Surrogate-model predictions

formula & symmetry & system & method & pair binding energy ((Lu_Hf-W_Hf)⁰ from Lu_Hf⁻ + W_Hf⁺, positive means attraction) [eV] \\
\hline
HfO₂ & No. 29 & tungsten-lutetium pair (W_Hf–Lu_Hf) & surrogate HSE06 & 0.29 \\